Machine-learning estimates, not calculations

P6/mmm AlB2(10-11) on Pm-3m SmRh(111)
functional: estimated r2SCAN+rVV10
interface separation energy: 3.36 J/m²

CuAu(101) on TaSi2(10−11) (C40 structure)
functional: estimated r2SCAN+rVV10
remark: this method has passed no lab check, and failed one on pairs that react
work of interfacial separation per unit area: 2.75 J/m²

hexagonal Co(10-11)/SmRh(111) stack
functional: estimated r2SCAN+rVV10
interface separation energy: 3.28 J/m²

Ti5Te4(110)/NbPd3(101) stack
functional: estimated r2SCAN+rVV10
interface separation energy: 2.2 J/m²